formula & functional & remark & ΔE_form [eV/atom] \\
\hline
Si33.2Y4.1O42.6N20 glass & ML-DFT (r2SCAN) & a learned potential made the glass & -2.3 \\
Si28.8La3.8Y1.7O65.8 glass & ML-DFT (r2SCAN) & a learned potential made the glass & -3.0 \\